Estimated by a model fitted to DFT

Compound, Symmetry, System, Method, Result
hexagonal La2O3, P-3m1, Cl on O's site next to interstitial O, estimated HSE06 hybrid DFT, binding energy E_b for (Cl_O–O_i)^{4+} formed from Cl_O^{2+} + O_i^{2+} (positive if bound) 0.01 eV
alpha-quartz SiO2, P3221, Ge on Si's site next to interstitial Li, ML-HSE06 hybrid DFT, binding energy E_b for (Ge_Si–Li_i)^{1+} formed from Ge_Si^{0} + Li_i^{1+} (positive if bound) 0.02 eV
monoclinic HfO2, P21/c, Ta on Hf's site next to Ti on Hf's site, ML-predicted HSE06 hybrid DFT, binding energy E_b for neutral pair from neutral constituents (positive if bound) 1.16 eV
ordered Hf0.5Zr0.5O2, "Pc, no. 7", "hafnium–zirconium divacancy (V_Hf–V_Zr), ordered alloy structure", ML-estimated HSE06 hybrid DFT, binding energy E_b for (V_Hf–V_Zr)^{2-} formed from V_Hf^{1-} + V_Zr^{1-} (positive if bound) 1.39 eV
bixbyite In2O3, Ia-3, Si on O's site next to interstitial F, ML-HSE06 hybrid DFT, binding energy E_b for (Si_O–F_i)^{1-} formed from Si_O^{0} + F_i^{1-} (positive if bound) 0.8 eV
c-Si, -, silver–tellurium complex (Ag_Si–Te_Si), ML-estimated HSE06 hybrid DFT, "binding energy E_b for n-type limit, E_F = E_c (positive if bound) 2.13 eV"
α-Al2O3, -, aluminum-site silicon paired with interstitial vanadium, ML-HSE06 hybrid DFT, binding energy E_b for E_F = E_v + E_g/2 (positive if bound) -0.27 eV
InGaZnO4, "P2/m, no. 10", "niobium–silicon complex (Nb_Zn–Si_In), ordered alloy structure", ML-HSE06 hybrid DFT, binding energy E_b for (Nb_Zn–Si_In)^{2+} formed from Nb_Zn^{1+} + Si_In^{1+} (positive if bound) -0.12 eV
α-GaN, -, gallium–lithium complex (Ga_i–Li_i), ML-HSE06 hybrid DFT, "binding energy E_b for n-type limit, E_F = E_c (positive if bound) 0.39 eV"
m-ZrO2, -, germanium–zinc complex (Ge_Zr–Zn_Zr), ML-HSE06 hybrid DFT, binding energy E_b for (Ge_Zr–Zn_Zr)^{2+} formed from Ge_Zr^{1+} + Zn_Zr^{1+} (positive if bound) 0.39 eV
4H-SiC, "P6_3mc, no. 186", silver–sulfur complex (Ag_C–S_Si), ML-HSE06 hybrid DFT, binding energy E_b for neutral pair from neutral constituents (positive if bound) 4.39 eV
β-Ga2O3, C2/m, Ca on Ga's site next to Cu on Ga's site, surrogate HSE06 hybrid DFT, binding energy E_b for (Ca_Ga–Cu_Ga)^{1-} formed from Ca_Ga^{1-} + Cu_Ga^{0} (positive if bound) 0.29 eV
CuAu-I ordered In0.5Ga0.5As, "P-4m2, no. 115", "lithium–sulfur complex (Li_Ga–S_As), ordered alloy structure", ML-estimated HSE06 hybrid DFT, binding energy E_b for E_F = E_v + E_g/2 (positive if bound) 1.12 eV
BN, "F-43m, no. 216", titanium–zirconium complex (Ti_B–Zr_B), ML-HSE06 hybrid DFT, binding energy E_b for (Ti_B–Zr_B)^{2-} formed from Ti_B^{1-} + Zr_B^{1-} (positive if bound) 1.29 eV
zinc-blende GaAs, F-43m, Cu on Ga's site next to interstitial C, ML-HSE06 hybrid DFT, binding energy E_b for (Cu_Ga–C_i)^{2-} formed from Cu_Ga^{2-} + C_i^{0} (positive if bound) 0.47 eV
wurtzite BeO, -, hafnium–lutetium complex (Hf_Be–Lu_Be), estimated HSE06 hybrid DFT, binding energy E_b for neutral pair from neutral constituents (positive if bound) 1.98 eV
Ge-I, -, rhenium–tin complex (Re_Ge–Sn_Ge), surrogate HSE06 hybrid DFT, binding energy E_b for neutral pair from neutral constituents (positive if bound) 0.09 eV
wurtzite AlN, "P6_3mc, no. 186", nitrogen divacancy (V_N–V_N), surrogate HSE06 hybrid DFT, binding energy E_b for neutral pair from neutral constituents (positive if bound) 1.03 eV